Properties predicted by machine learning for possibly hypothetical materials (not first-principles results)

[ML-r2SCAN+rVV10] Tm(OH)₂F(101̄) surface (P2₁/m, #11), from the bulk band edges (remark: 4f levels left out): ionization energy = 6.6 eV
[ML-r2SCAN+rVV10] C4H11Br2N (Pnma), (101) surface, from the bulk band edges: ionization energy = 6.3 eV
[ML-DFT-HSE06] Rb2CdH4 (P42/mnm), (201) surface, from the bulk band edges: ionization energy = 5.0 eV
[ML-r2SCAN+rVV10] Ba2Mg2P3 (C2/m), (10-1) surface, from the bulk band edges: ionization energy = 3.0 eV